{"formula": "Sr5TiGe4N10", "sg": "P21", "xc": "ML-r2SCAN", "formation energy per atom [eV per atom]": -0.90}
{"formula": "Mn₄Se₅", "sg": "I4/m", "xc": "ML-r2SCAN", "formation energy per atom [eV per atom]": -0.82}
{"formula": "Sc₂CrNi₃P₄", "sg": "P4̄m2", "xc": "ML-r2SCAN", "formation energy per atom [eV per atom]": -0.93}
{"formula": "Mg₃Zr₅Mn₂₁FeO₃₆", "sg": "C2/m", "xc": "ML-r2SCAN", "formation energy per atom [eV per atom]": -2.42}